Approximate values: calculated results with some random noise added.

For a system consisting of a H–O defect pair (H<sub>i</sub>–O<sub>i</sub>) in germanium-I, the approximate HSE06 E<sub>bind</sub> for H<sub>i</sub><sup>•</sup> + O<sub>i</sub><sup>×</sup> ⇌ (H<sub>i</sub>–O<sub>i</sub>)<sup>•</sup> (positive = bound) is 1.04 eV.
Within the approximate r2SCAN (VASP, relaxed) approximation, the dopant segregation energy referenced to the bulk for a-Ti<sub>0.33</sub>Si<sub>0.67</sub>/Si contact sample #3 with Si-site B in the film (site #12, neighbors 4 × Ti, 3 × Si) takes the value about -1.87 eV.
Method: approximate HSE06; property: energy with respect to the main interfacial site when replacing Si in the silicon interior; structure: Pb substituting for Ge or Si at the Si<sub>0.5</sub>Ge<sub>0.5</sub>/Si(111) heterointerface (1.95·10¹⁴ at./cm²) (remark: the alloy is an ordered stand-in); value: 0.10 eV.
For cubic InAs(110) on top of orthorhombic Zn<sub>2</sub>SnO<sub>4</sub>(010) [spinel (110)], the approximate r2SCAN+rVV10 with HSE06 band edges conduction band lineup (film measured from the substrate) is about -0.54 eV.
[approximate HSE06] The metastable double donor level (+2/+1) below E<sub>c</sub> for an Al–Sr defect pair (AlHf–SrHf) in hafnium oxide (Pca2<sub>1</sub>) is about 5.8 eV.
Applied to the Sc-for-Ga or Sc-for-In substitution at the heterointerface of In<sub>0.25</sub>Ga<sub>0.75</sub>As on (001)-oriented GaAs (1.56·10¹⁴ at./cm²), approximate r2SCAN gives the energy to transfer the dopant from the GaAs interior to the interface as -0.33 eV.
In the approximate r2SCAN description of migration of the Sb interstitial in zircon-type ZrSiO<sub>4</sub> (-1 charge state), the ΔE<sub>m</sub> ([0 0 1] direction) is 0.82 eV.
As for cubic FeS<sub>2</sub>(100) on top of tetragonal AlGaAs<sub>2</sub>(001) [zincblende (100)], the valence band lineup (film measured from the substrate) with approximate r2SCAN+rVV10 with HSE06 band edges comes out at -1.11 eV.
